| crystal | space group | method | ε_2 at 1.25 eV excluding the intraband (Drude) term |
|---|---|---|---|
| Si3Ru5B2 | P4/mbm, #127 | ML-r²SCAN | 14.8 |
| NiHf2S4 | Fd-3m, #227 | ML-r²SCAN | 11.2 |
| Nb2V3Pt | P63/mmc, #194 | ML-r²SCAN | 42.3 |
| Y12InMg3 | Pmmm | ML-r²SCAN | 29.8 |
| MgCo3Si7 | R-3c, #167 | ML-r²SCAN | 17.1 |
| ScRh2SnAs | I4mm | ML-r²SCAN | 23.5 |
| Sc2Co3AgAl2 | P-4m2 | ML-r²SCAN | 24.0 |
| La3Al22Cu12Ge6Pt3 | Cmmm, #65 | ML-r²SCAN | 26.8 |